| compound | method | remark | electron barrier [eV] |
|---|---|---|---|
| MgPd on a 4H-SiC(000-1) substrate | ML-r²SCAN with HSE06 band edges | this method failed a lab check | 1.67 |